| crystal | theory | remark | CBO (insulator relative to the semiconductor) [eV] |
|---|---|---|---|
| Hf0.9Sc0.1O1.95 deposited on GaSb | ML-r²SCAN with hybrid band edges | a learned potential made the glass; this method failed a lab check | 2.32 |
| amorphous Sr0.8Sb0.2O1.3 on 4H-SiC | ML-r²SCAN with hybrid band edges | a learned potential made the glass; this method failed a lab check | -0.61 |
| Ga0.6Zr0.4O1.24N0.31 deposited on 4H-SiC | ML-r²SCAN with hybrid band edges | a learned potential made the glass; this method failed a lab check | -0.17 |
| Tm0.9Ga0.1O1.5 deposited on 4H-SiC | ML-r²SCAN with hybrid band edges | a learned potential made the glass; this method failed a lab check; 4f levels left out | -0.05 |
| amorphous B0.8Mg0.2O1.4 on InAlAs2 | ML-r²SCAN with hybrid band edges | a learned potential made the glass; this method failed a lab check | 3.32 |
| Zr0.7Sr0.3O1.24N0.31 deposited on 4H-SiC | ML-r²SCAN with hybrid band edges | a learned potential made the glass; this method failed a lab check | 0.11 |
| Tm0.8Zr0.2O1.6 deposited on SiGe | ML-r²SCAN with hybrid band edges | a learned potential made the glass; this method failed a lab check; 4f levels left out | 2.13 |
| NbTaO5 deposited on Si | ML-r²SCAN with hybrid band edges | a learned potential made the glass; this method failed a lab check | 0.30 |
| Ge0.5Mg0.5O0.91N0.39 deposited on GaN | ML-r²SCAN with hybrid band edges | a learned potential made the glass; this method failed a lab check | 0.76 |
| Ti0.5Si0.5O1.22N0.52 deposited on GaN | ML-r²SCAN with hybrid band edges | a learned potential made the glass; this method failed a lab check | 1.16 |
| Lu0.5Al0.5O0.91N0.23 deposited on 4H-SiC | ML-r²SCAN with hybrid band edges | a learned potential made the glass; this method failed a lab check | 0.32 |
| Sm0.9Al0.1O1.5 deposited on 4H-SiC | ML-r²SCAN with hybrid band edges | a learned potential made the glass; this method failed a lab check; 4f levels left out | -0.08 |
| Er0.6Ta0.4O1.9 deposited on 4H-SiC | ML-r²SCAN with hybrid band edges | a learned potential made the glass; this method failed a lab check; 4f levels left out | 0.31 |
| Al0.7Ga0.3O1.09N0.27 deposited on 4H-SiC | ML-r²SCAN with hybrid band edges | a learned potential made the glass; this method failed a lab check | -0.04 |
| amorphous Be0.7In0.3O1.15 on monolayer MoS2 | ML-r²SCAN with hybrid band edges | a learned potential made the glass; this method failed a lab check | 1.27 |
| Y0.8Sm0.2O1.5 deposited on 1L WS2 | ML-r²SCAN with hybrid band edges | a learned potential made the glass; this method failed a lab check; 4f levels left out | 3.08 |
| Zr0.8Ti0.2O2 deposited on Ga2AsSb | ML-r²SCAN with hybrid band edges | a learned potential made the glass; this method failed a lab check | 1.69 |
| Be0.8Ti0.2O1.2 deposited on GaN | ML-r²SCAN with hybrid band edges | a learned potential made the glass; this method failed a lab check | 1.57 |
| Hf2Ga2O7 deposited on InGaAs2 | ML-r²SCAN with hybrid band edges | a learned potential made the glass; this method failed a lab check | 2.08 |
| Ta2Hf2O9 deposited on 4H-SiC | ML-r²SCAN with hybrid band edges | a learned potential made the glass; this method failed a lab check | 0.52 |
| amorphous Ga0.8Mg0.2O1.02N0.25 on monolayer MoS2 | ML-r²SCAN with hybrid band edges | a learned potential made the glass; this method failed a lab check | 0.77 |
| Al0.7B0.3O1.5 deposited on 4H-SiC | ML-r²SCAN with hybrid band edges | a learned potential made the glass; this method failed a lab check | 1.51 |
| Rh0.7Sc0.3O1.5 deposited on 1L WS2 | ML-r²SCAN with hybrid band edges | a learned potential made the glass; this method failed a lab check | 0.71 |
| amorphous Nd2S3 on 4H-SiC | ML-r²SCAN with hybrid band edges | a learned potential made the glass; this method failed a lab check; 4f levels left out | -0.24 |